Within ML-r2SCAN, MgGe(GaO3)2 (space group R-3) is found to have a distance to the next valence band of 0.006 eV.
Within ML-r2SCAN+rVV10, Mg3HgTe4 (space group I-42m) is found to have a distance to the next valence band of 0.001 eV.
IrZnTeO₆ (space group No. 146) was studied in ML-r2SCAN, where its distance to the next valence band equals 0.064 eV.
Within ML-r2SCAN, Ca₃Si₂SnN₆ (space group No. 12) is found to have a distance to the next valence band of 0.202 eV.
Within ML-r2SCAN+rVV10, NH₄CsCl₂ (space group No. 141) is found to have a distance to the next valence band of 0.002 eV.
CrMn₂SbO₆ (space group No. 146) was studied in ML-r2SCAN, where its distance to the next valence band equals 0.013 eV.
C₂₂H₁₂F₈Se₆SrO₂ (space group No. 2) was studied in ML-r2SCAN+rVV10, where its distance to the next valence band equals 0.092 eV.
Within ML-r2SCAN, SnMg₂Ge₂O₇ (space group No. 113) is found to have a distance to the next valence band of 0.230 eV.
Within ML-r2SCAN+rVV10, AuLaSrSe₂O (space group No. 63) is found to have a distance to the next valence band of 0.006 eV.
Within ML-r2SCAN, Ba₄N₂IF (space group No. 166) is found to have a distance to the next valence band of 0.005 eV.
CsHg2Br4 (space group P-1) was studied in ML-r2SCAN+rVV10, where its distance to the next valence band equals 0.183 eV.
Within ML-r2SCAN, Ca2LaNbO6 (space group Cmc21) is found to have a distance to the next valence band of 0.024 eV.
AlRb₆Sb₃ (space group No. 11) was studied in ML-r2SCAN+rVV10, where its distance to the next valence band equals 0.011 eV.
Within ML-r2SCAN+rVV10, Ba₄GeAs₄ (space group No. 137) is found to have a distance to the next valence band of 0.001 eV.
Within ML-r2SCAN+rVV10, AtF₃ (space group No. 36) is found to have a distance to the next valence band of 0.410 eV.
Within ML-r2SCAN, SnNi₃Tl₂S₆ (space group No. 164) is found to have a distance to the next valence band of 0.064 eV.
C₁₈F₁₇NO (space group No. 2) was studied in ML-r2SCAN+rVV10, where its distance to the next valence band equals 0.152 eV.
SmV₂O₉I (space group No. 57) was studied in ML-r2SCAN, where its distance to the next valence band equals 0.000 eV.
RbMo3Se2S2Br2 (space group Immm) was studied in ML-r2SCAN+rVV10, where its distance to the next valence band equals 0.161 eV.
Within ML-r2SCAN, Rb₃B₁₂H₁₂F (space group No. 166) is found to have a distance to the next valence band of 0.000 eV.
Within ML-r2SCAN, MoGaYO₆ (space group No. 102) is found to have a distance to the next valence band of 0.186 eV.
SiIrTe (space group No. 4) was studied in ML-r2SCAN, where its distance to the next valence band equals 0.122 eV.
Within ML-r2SCAN, SnMgAsPSe₄S₄ (space group No. 2) is found to have a distance to the next valence band of 0.067 eV.
Sn₂Ca₃O₇ (space group No. 139) was studied in ML-r2SCAN, where its distance to the next valence band equals 0.011 eV.